ML-r2SCAN+rVV10 predicts that Pm-3m SrTl(111) on P4/nmm LaOF(101) (remark: this method failed a lab check) has a work of interfacial separation of 0.8 J m-2.

ML-r²SCAN predicts that melt-quenched amorphous Si$_{0.78}$Mg$_{0.18}$Ba$_{0.04}$O$_{0.455}$N$_{0.883}$ (remark: a learned potential made the glass) has a static relative permittivity of 9.

ML-r2SCAN+rVV10 gives NaBr(100) [Fm-3m] on a MoS$_2$(0001) [P6$_3$/mmc] substrate (remark: this method failed a lab check) a work of interfacial separation of 0.2 J m-2.

ML-r²SCAN predicts that the Mn_Fe–Fe_Mn double antisite in Mn$_2$Al$_4$Fe$_3$Co$_6$Ru$_2$ (#47) (charge: 0) has an energy required to interchange two atoms on nearby lattice sites of -0.1 eV.

ML-r2SCAN with HSE06 band edges predicts that V on Be's site in La3BeAlS7 (P63) (in the growth that favours it most) (remark: further charges may be stable) has a formation energy with the Fermi level at midgap of 0.2 eV.

ML-HSE06 on a learned potential's paths gives O migration by the vacancy mechanism in Y2HfO5 (Cmcm) (charge: -2, path: the easiest) an activation barrier for hopping of 1.0 eV.

ML-r²SCAN predicts that the Sb/a-ZrO$_2$ interface (remark: a learned potential made the glass; this method failed a lab check) has an effective workfunction Φ$_{eff}$ of 4.5 eV.

ML-HSE gives a H vacancy defect in barium hydroxybromide (#62) (remark: further charges may be stable) an acceptor level (0/-) above E$_v$ of 2.1 eV.

ML-r2SCAN+rVV10 gives 1L-WSi$_2$N$_4$/Rh(110) a W$_{ad}$ (unrelaxed) of 0.8 J m-2.

ML-HSE06 + SOC predicts that the In$_{0.3125}$Al$_{0.6875}$N/In$_{0.125}$Al$_{0.4375}$Ga$_{0.4375}$N heterojunction, (0001) orientation, at the in-plane lattice constant of GaN (remark: this method failed a lab check) has a valence band offset E$_v$(In$_{0.3125}$Al$_{0.6875}$N) − E$_v$(In$_{0.125}$Al$_{0.4375}$Ga$_{0.4375}$N) of 0.1 eV.

ML-r2SCAN+rVV10 with HSE06 band edges predicts that the WSe$_2$(0001) [P6$_3$/mmc]/MgGeAs$_2$(100) [I-42d] interface has a valence band offset E$_v$(WSe$_2$) − E$_v$(MgGeAs$_2$) of -0.2 eV.

ML-r2SCAN with HSE06 band edges predicts that RhSn2 on β-Ga2O3(-201) (remark: this method failed a lab check) has an n-type Schottky barrier of 0.6 eV.